Estimates, from a fitted model

For each compound: ML-estimated fundamental gap [eV]; ML-estimated polycrystalline shear modulus [GPa]; ML-estimated Debye temperature θ_D [K]; ML-estimated electronic dielectric constant
SrAs$_{2}$O$_{6}$ = 5.09, 61, 492, 3.18
K$_{2}$LiCoF$_{6}$ = 3.23, 26.5, 389, 2.20
Li$_{2}$GeTe$_{0.9}$Se$_{0.1}$O$_{6}$ = 4.51, 56, 516, 3.22
Sn0.97Ta0.03O2 = 3.92, 101, 550, 3.99
Ce$_{4}$Si$_{2}$Se$_{0.3}$S$_{2.7}$O$_{7}$ [I4$_{1}$/amd, #141] = 2.76, 49.3, 376, 4.20
Ba$_{0.9}$Sr$_{0.1}$NaP$_{3}$O$_{9}$ = 7.38, 26.7, 389, 2.50
Al0.02Ga0.98P = 2.27, 54, 442, 9.1
GdPrTi2S2O5 = 1.86, 59, 394, 5.9